Surrogate-model predictions

Q: What does ML-estimated r²SCAN+rVV10 give for orthorhombic BaPd(010) with a L12 Ni3Si(110) overlayer?
A: The work of separation (WoS) is 2.07 J m-2.

Q: What does ML-estimated r²SCAN+rVV10 give for tetragonal CuInS2(110) with an antifluorite Ir2P(110) overlayer (remark: this method failed a lab check: work of separation)?
A: The work of separation (WoS) is 1.89 J m-2.

Task: estimate the ML-estimated r²SCAN+rVV10 result for orthorhombic Au2O3(010) with a rhombohedral InF3(01-12) overlayer.
Answer: work of separation (WoS) 1.08 J m-2

Q: What does ML-estimated r²SCAN+rVV10 give for β-BaB2O4(11-20) with a hexagonal LaGa2(0001) overlayer (remark: this method failed a lab check: work of separation)?
A: The work of separation (WoS) is 1.2 J m-2.

Task: estimate the ML-estimated r²SCAN+rVV10 result for TiN(001) on Y-ended YB2(11−21) (aluminium diboride structure) (remark: this method has passed no lab check, and failed one on pairs that react).
Answer: interfacial cleavage energy 1.24 J m-2

Q: What does ML-estimated r²SCAN+rVV10 give for F-43m AgI(100) on Pm-3m PbTiO3(110)?
A: The work of separation (WoS) is 0.37 J m-2.

Q: What does ML-estimated r²SCAN+rVV10 give for orthorhombic Ni2Ge(001) with a hexagonal Co(0001) overlayer?
A: The work of separation (WoS) is 3.72 J m-2.

Task: estimate the ML-estimated r²SCAN+rVV10 result for orthorhombic Fe3Al2Si4(001) with an AlB2-type ThNi2(10-10) overlayer.
Answer: work of separation (WoS) 4.4 J m-2

Task: estimate the ML-estimated r²SCAN+rVV10 result for tetragonal AlInAs2(100) [zincblende (110)] with a monoclinic Ga2O3(100) overlayer.
Answer: work of separation (WoS) 0.8 J m-2

Task: estimate the ML-estimated r²SCAN+rVV10 result for orthorhombic AgCuS(100) with an orthorhombic YSi(001) overlayer (remark: this method failed a lab check: work of separation).
Answer: work of separation (WoS) 2.02 J m-2

Task: estimate the ML-estimated r²SCAN+rVV10 result for orthorhombic ZrGe2(010) with a monoclinic CuAl(001) overlayer.
Answer: work of separation (WoS) 2.75 J m-2

Task: estimate the ML-estimated r²SCAN+rVV10 result for tetragonal Ta2Se(001) with an orthorhombic Ni3B(001) overlayer.
Answer: work of separation (WoS) 1.53 J m-2

Task: estimate the ML-estimated r²SCAN+rVV10 result for β′-TaRu(101) with an orthorhombic Zr3AlN(021) overlayer.
Answer: work of separation (WoS) 4.17 J m-2

Q: What does ML-estimated r²SCAN+rVV10 give for the HfSi2(111) (C49 type)/W(110) interface (remark: this method has passed no lab check, and failed one on pairs that react)?
A: The interfacial cleavage energy is 4.37 J m-2.

Task: estimate the ML-estimated r²SCAN+rVV10 result for hexagonal C(0001) with a tetragonal TiAl3(101) overlayer.
Answer: work of separation (WoS) 0.52 J m-2

Q: What does ML-estimated r²SCAN+rVV10 give for I41md NbP(001) on I-42d CaGeN2(001) (remark: this method failed a lab check: work of separation)?
A: The work of separation (WoS) is 2.8 J m-2.